crystal, space group, method, result
Sr2NiGe2, "C2/m, No. 12", ML-PBEsol, phonon-limited resistivity at 300 K 65 μΩ cm
LiCaP, "P63/mmc, No. 194", ML-HSEsol, static dielectric constant 19.1